Predictions of a model fitted to DFT for known or invented materials (not simulated directly):

Ge4Te5 [No. 164] by ML-r2SCAN+rVV10 → bulk modulus B_0 37.5 GPa
Ca2MnGe2OS6 [No. 7] by ML-r2SCAN meta-GGA → bulk modulus B_0 46.4 GPa
TaCrRh6 [No. 123] by ML-r2SCAN meta-GGA → Drude plasma frequency 4.91 eV
RuO2 on GaP(110) by ML-r2SCAN meta-GGA → interfacial energy -2.48 J/m2
Ba2CaTa6Co4Pt2 [No. 11] by ML-r2SCAN meta-GGA → Drude plasma frequency 2.23 eV
amorphous Al53Ti26C21 oxide by ML-r2SCAN+rVV10 (remark: a learned potential made the glass) → formation energy E_f -3.02 eV per atom
La3ScSe6 [No. 58] by ML-r2SCAN+rVV10 → predicted bandgap energy 0.66 eV
Ho2AlSi2 [No. 71] by ML-r2SCAN meta-GGA → formation energy -0.76 eV per atom
Mo3Lu on a ZrO2 substrate by ML-r2SCAN meta-GGA (remark: a learned potential made the glass) → unrelaxed W_sep 3.66 J/m2
Zn2SiO4 [Pnma], Al on Zn's site, in the growth that favours it most by ML-r2SCAN with HSE06 band edges (remark: further charges may be stable) → E_form (E_F at midgap) -0.41 eV
CsNa2TlF6 [No. 146] by ML-r2SCAN meta-GGA → electron effective mass m* 0.93 m_e
Rb4Ni3F10 [No. 64] by ML-r2SCAN+U → bulk modulus B_0 46.7 GPa
Ni7In2BiN2(001) [No. 38] by ML-RPBE → ΔE_ads(CO) at the RPBE level -0.93 eV
Ba5Sb2 [No. 15], neutral Ba vacancy, Ba-rich by ML-r2SCAN+rVV10 → E_f 0.81 eV
KCa2ICl4 [P-1], (001) surface by ML-r2SCAN+rVV10 → surface formation energy 0.15 J/m2
Al0.1875In0.8125As/Ga0.375Al0.625As, (001) orientation, at the in-plane lattice constant of GaAs by ML-HSE06 with spin–orbit coupling (remark: this method failed a lab check) → valence band offset (In0.8125Al0.1875As relative to Al0.625Ga0.375As) 0.52 eV